amorphous Ta0.51Sr0.21Zr0.21Si0.07O2.04 by ML-r²SCAN with HSE06's shift (remark: a learned potential made the glass; this method failed a lab check) -> estimated Tauc gap 4.95 eV